{"compound": "rhombohedral Li6In2O7", "space_group": "R-3m", "method": "ML-r2SCAN", "predicted least direct gap with spin-orbit coupling [eV]": 1.7}
{"compound": "trigonal Rb3YTa2O8", "space_group": "P-3m1", "method": "ML-r2SCAN", "predicted least direct gap with spin-orbit coupling [eV]": 5.1}